Output of a DFT surrogate for known or invented materials (not simulated directly).

ML-r2SCAN+rVV10 with HSE06 band edges run on tetragonal PbTiO3(100)/cubic C(111) heterojunction finished: hole barrier from PbTiO3 into C = -0.59 eV